Estimates, from a fitted model

Columns: ML-estimated elastic constant C12 [GPa]; ML-estimated linear coefficient of thermal expansion [10⁻⁶/K]; ML-estimated bulk modulus [GPa]; ML-estimated Debye temperature [kelvins]
YbFe2Al2C, 68, 11.4, 132, 380
InCl3 (indium(III) chloride), 9.8, 29.6, 13.4, 170
YB3, 57, 7.4, 161, 740
Ag3Te, 57, 22.1, 65, 160
KCaF3, 22.8, 21.5, 50, 420
Y0.1Ca0.9, 16.5, 21.4, 19.5, 220
Cu0.89Pd0.11, 122, 15.6, 146, 330
LaIn5Ni, 37.1, 16.6, 68, 240
BaNaF3, 31.0, 27.8, 55, 350
Ba2Sn, 14.7, 20.2, 21.6, 140
Nd2Ti2S7, 54, 14.8, 80, 330
Eu0.52Ba0.48O, 45.0, 15.0, 87, 310